# Predictions of a model fitted to DFT for known or invented materials (not simulated directly)

Al2Fe17Ge8Hf8 (space group Pm, #6) | ML-DFT-r2SCAN | predicted bandgap energy: 0.0 eV